Surrogate-model predictions

Q: What does ML-r2SCAN meta-GGA give for Be-vacancy-assisted migration of Be-site Ga in wurtzite beryllium oxide (P6₃mc) (-1 charge state)?
A: The migration barrier is 2.05 eV.

Q: What does surrogate r2SCAN meta-GGA give for As migration by the interstitial mechanism in TiO2 (I41/amd) (anatase, charge +3)?
A: The migration barrier is 1.44 eV.

Q: What does ML-r2SCAN meta-GGA give for Al-vacancy-assisted migration of Al-site Mn in corundum alumina (R-3c) (+1 charge state)?
A: The migration barrier is 2.86 eV.

Task: estimate the surrogate HSE06 hybrid DFT result for Asᵢ migration in rhombohedral lithium tantalate (R3c) (+1 charge state).
Answer: migration barrier 1.03 eV